Estimated by a model fitted to DFT

monoclinic ZrO2 (P21/c), In_Zr substitution paired with a Ti_Zr substitution
functional: ML-HSE06
charge-conserving binding energy for In_Zr(+1) + Ti_Zr(0) → In_Zr–Ti_Zr(+1): 0.29 eV

cubic Sc2O3 (Ia-3), nearest-neighbour pair of Ni at an interstitial site and the V_O defect
functional: ML-HSE06
remark: shallow levels aren't counted
location of ε(+3/+2) above the valence band edge: 2.58 eV

α-quartz SiO2 (P3221), 1NN complex of one As atom in place of a host Si atom with an extra C atom between lattice sites
functional: ML-HSE06
remark: shallow levels aren't counted
ε(+1/0) referenced to the valence band edge: 3.79 eV

wurtzite ZnO (P63mc), Mg_Zn-Te_O pair
functional: surrogate HSE06
energy lowering upon pairing, Mg_Zn(0) + Te_O(+2) → Mg_Zn–Te_O(+2): 0.08 eV

zircon-type ZrSiO4, substitutional C on the Zr site adjacent to substitutional N on the O site
functional: estimated HSE06
binding energy evaluated at mid-gap: 1.42 eV

SiC, interstitial N atoms in the +3 charge state, 4H
functional: ML-r2SCAN
migration barrier: 2.21 eV

wurtzite GaN, I on N's site next to Na on Ga's site
functional: ML-estimated HSE06
fixed-charge binding energy for I_N(+2) + Na_Ga(0) → I_N–Na_Ga(+2): 1.81 eV

monoclinic HfO2, complex of the Li_i defect and the Li interstitial at nearest-neighbour separation
functional: estimated HSE06
binding energy of the 0 complex: 0.75 eV

zinc-blende CdTe, 1NN complex of substitutional Y on the Cd site with a single In atom replacing Cd
functional: ML-predicted HSE06
binding energy (positive if they attract) (Fermi level at mid-gap): -0.22 eV

Ga2O3, interstitial He, q = 0, β-phase
functional: surrogate r2SCAN
diffusion barrier: 0.56 eV

bulk 2H-WSe2, Re on W's site next to Sb on W's site
functional: surrogate HSE06
binding energy with the Fermi level at the valence band's top: 0.34 eV

cubic BN, vacant B site directly beside a single Cu interstitial
functional: estimated HSE06
remark: shallow levels aren't counted
E(-1/-2) − E_VBM: 3.24 eV

quartz-type GeO2, interstitial Co carrying total charge +3
functional: ML-estimated HSE06
kinetic barrier to long-range diffusion: 0.47 eV

anatase TiO2 (I41/amd), Ge on Ti's site next to Re on Ti's site
functional: ML-predicted HSE06
remark: shallow levels aren't counted
position of the +2/+1 level above the VBM: 3.07 eV

Al2O3 (C2/m), Re substituting Al and migrating via a Al vacancy [-2], θ-phase
functional: ML-predicted r2SCAN
hopping barrier for long-range diffusion: 3.24 eV

Si (Fd-3m), interstitial Cr atoms in charge state +1, diamond-cubic
functional: ML-r2SCAN
migration barrier: 0.73 eV